Surrogate-model predictions

* beta-SiC, Al replacing a Si atom paired with an As atom occupying a Si site: estimated HSE06 E_B (neutral) 2.43 eV
* α-Al2O3, single S atom replacing O and one Fe atom in an interstitial position on neighbouring sites: ML-HSE06 binding energy of the pair in charge state +4 -0.37 eV
* monoclinic HfO2, single I atom replacing O and a single Ba atom replacing Hf on neighbouring sites: surrogate HSE06 Fermi-level-dependent binding energy at the conduction band's bottom 0.81 eV
* fluorite CaF2, nearest-neighbor pair of Na substituting for Ca and a B atom occupying a Ca site: ML-estimated HSE06 binding energy (positive if they attract) (between neutral defects) 7.06 eV
* silicon, Cr_i defect adjacent to the Ni_i defect: ML-estimated HSE06 (remark: shallow levels aren't counted) position of the +1/0 level above the VBM 1.06 eV
* wurtzite AlN, Ga on Al's site next to interstitial Be: ML-HSE06 binding energy for Ga_Al(0) + Be_i(+2) → Ga_Al–Be_i(+2) 0.14 eV
* bixbyite Sc2O3, +2 state of interstitially diffusing Ta: ML-predicted HSE06 migration barrier 2.47 eV
* hexagonal BN, La on B's site next to Na on B's site: ML-estimated HSE06 binding energy for all-neutral constituents 2.45 eV
* bixbyite In2O3, Zn replacing an In atom paired with a V_In vacancy: ML-estimated HSE06 association energy for Zn_In(0) + v_In(+1) → Zn_In–v_In(+1) 1.48 eV
* MgO (Fm-3m), one Hf atom in place of a host Mg atom next to C on the O sublattice: ML-predicted HSE06 binding energy (positive if they attract) (C_O(+3) + Hf_Mg(+2) → C_O–Hf_Mg(+5)) -1.97 eV
* zinc-blende InP, Na on In's site next to interstitial N: estimated HSE06 (remark: shallow levels aren't counted) position of the 0/-1 level above the VBM 0.25 eV
* cubic ZnTe, Ge on Zn's site next to Li on Zn's site: surrogate HSE06 binding energy (positive if they attract) (Ge_Zn(+2) + Li_Zn(-1) → Ge_Zn–Li_Zn(+1)) 0.66 eV
* ZrO2 (P21/c), vacancy-assisted Fe on Zr sites (with V_Zr) in the -3 charge state, monoclinic: surrogate r2SCAN migration barrier 2.76 eV
* quartz (SiO2) (P3221), substitutional P on the O sublattice paired with P on the Si site: estimated HSE06 binding energy with the Fermi level at the valence band's top -0.89 eV
* wurtzite GaN, one Cl atom in an interstitial position in the first coordination shell of the Cl_i defect: estimated HSE06 binding energy associated with Cl_i(-1) + Cl_i(0) → Cl_i–Cl_i(-1) 0.91 eV
* zinc-blende ZnS, interstitial W atoms in charge state +2: estimated r2SCAN kinetic barrier to long-range diffusion 1.21 eV
* fluorite CeO2, C replacing an O atom paired with substitutional Ta on the Ce sublattice: estimated HSE06 fixed-charge binding energy (q = +5) 0.69 eV
* quartz-type GeO2, O monovacancy directly beside Nb on the Ge sublattice: ML-predicted HSE06 Fermi-level-dependent binding energy at the conduction band's bottom 0.35 eV
* HfZrO4 (Pc), nearest-neighbour configuration of Ba on the Hf sublattice and substitutional Ti on the Hf site, an ordered alloy: ML-HSE06 (remark: shallow levels aren't counted) -2/-3 level relative to the VBM 4.24 eV
* diamond (C), pair made of vanadium at an interstitial site and magnesium at a substitutional site: surrogate HSE06 (remark: shallow levels aren't counted) (1+/0) thermodynamic transition level below the conduction band edge 3.16 eV
* SiGe (F-43m), Sn(i), q = -1, ordered zinc-blende: ML-r2SCAN kinetic barrier to long-range diffusion 0.95 eV
* hexagonal La2O3, Zn substituting for La beside substitutional C on the O sublattice: surrogate HSE06 (remark: shallow levels aren't counted) transition level above valence band (-1/-2) 3.46 eV
* romarchite (SnO), nearest-neighbour configuration of the H_i defect and K at an interstitial site: estimated HSE06 binding energy for E_F pinned at mid-gap -0.05 eV
* hafnon (HfSiO4), Al at a site normally held by Si directly beside substitutional Ga on the O site: estimated HSE06 binding energy (positive if they attract) (between neutral defects) 3.47 eV